ML-DFT (r2SCAN) predicts that a Pd3Sn/InAlAs2(001) Schottky junction has an interface energy per unit area of 0.58 J/m^2. ML-DFT (r2SCAN) gives CrB on BAs(001) an interface energy per unit area of 2.37 J/m^2. ML-DFT (r2SCAN) gives Mo5Si3 on GaN(0001) an interface energy per unit area of 2.16 J/m^2. ML-DFT (r2SCAN) gives a ZrGa2/InGaP2(110) Schottky junction an interface energy per unit area of 0.67 J/m^2. ML-DFT (r2SCAN) gives a Ta3Au/BAs(001) Schottky junction an interface energy per unit area of 1.09 J/m^2. ML-DFT (r2SCAN) gives a NbAu2/ZnSe(001) Schottky junction an interface energy per unit area of 1.09 J/m^2. ML-DFT (r2SCAN) gives a Ti5Sn3/InAlAs2(110) Schottky junction an interface energy per unit area of 0.17 J/m^2. ML-DFT (r2SCAN) gives a ScPd/InAs(110) Schottky junction an interface energy per unit area of -0.16 J/m^2. ML-DFT (r2SCAN) gives a Ni2In/BeTe(001) Schottky junction an interface energy per unit area of 0.37 J/m^2. ML-DFT (r2SCAN) gives a TiSb/diamond(111) Schottky junction an interface energy per unit area of 2.94 J/m^2. ML-DFT (r2SCAN) gives an YRh/diamond(110) Schottky junction an interface energy per unit area of 3.62 J/m^2. ML-DFT (r2SCAN) predicts that YRh2 on InAs(001) has an interface energy per unit area of 0.12 J/m^2.